Within ML-r2SCAN+rVV10, without spin-orbit coupling, averaged at 300 K, over all directions, Rb2Y2ZrS6 [C2/m, #12] is found to have a mean hole mass of 0.9 mₑ.
Li3V3P4H4O18 [P-42m] was studied in ML-r2SCAN+U, where its hole mass equals 15 m_e.
Within ML-r2SCAN meta-GGA, Ho2HgO4 [C2/m, #12] is found to have a hole mass of 2.9 m_e.
Within ML-r2SCAN+rVV10, Ge4H8N2S2 [Pbca] is found to have a hole mass of 1.7 m_e.
TlGaH14N4F8 [C2/m, #12] was studied in ML-r2SCAN+rVV10, where its hole mass equals 5 m_e.
Within ML-r2SCAN+rVV10, BaZrTeO6 [P-31c] is found to have a hole mass of 4 m_e.
Cu2Ti3Sn(SbO4)6 [P1, #1] was studied in ML-r2SCAN+U, where its hole mass equals 14 m_e.
Cs2CeO3 [Cmcm, #63] was studied in ML-r2SCAN+rVV10, where its hole mass equals 3 m_e.